Values estimated by a neural network for possibly hypothetical materials:

Crystal; Space group; System; Theory; Remark; Result
Ni3NbO6; C2/c; at 300 K; ML-r2SCAN; -; κL (isotopically pure) 6 W/(m K)
Si(110) covered by FeCo2Si, with segregated Y; -; -; ML-r2SCAN; -; interfacial energy 1.3 J m-2
PuZnO4; Pnc2; -; ML-r2SCAN+U; -; ΔEf -2.3 eV/atom
Pu2PaRb3N6; C2/m; -; ML-HSE06; -; estimated VBM–CBM gap 1.4 eV
bcc hafnium; -; (321)-oriented surface; ML-RPBE; -; chlorine adsorption energy calculated with the RPBE functional -2.5 eV
Rh2ScY; P4/mmm; (115)-oriented surface; ML-r2SCAN; -; work function φ 3.4 eV
a-Si0.57Sr0.23Al0.2O1.074N0.397; -; -; ML-r2SCAN; a learned potential made the glass; estimated energy gap including band tails 3.5 eV
a-(ZrO2)0.851(Ta2O5)0.149; -; -; ML-r2SCAN with HSE06's shift; "a learned potential made the glass; this method failed a lab check"; estimated band gap energy by the Tauc method 4.9 eV
ZnxCd1−xSe (x = 0.0625)/ZnTe grown on GaSb(001); -; -; ML-HSE06 with spin–orbit coupling; this method failed a lab check; Ec(ZnTe) - Ec(Zn0.0625Cd0.9375Se) 1.3 eV
Pd3Co5V4Be4; Pm-3m; -; ML-PBEsol; -; incompressibility 218 GPa
ScNaAs2O7; C2; -; ML-r2SCAN; without LO-TO splitting; highest-frequency Γ mode without LO–TO splitting 942 cm⁻¹
indium disilicate; C2/m; substitutional Pt impurity at the In site (Pt_In), at the chemical potential limit most favorable to the defect; ML-r2SCAN with HSE06 band edges; further charges may be stable; energy of defect formation with the Fermi level at the gap centre 1.5 eV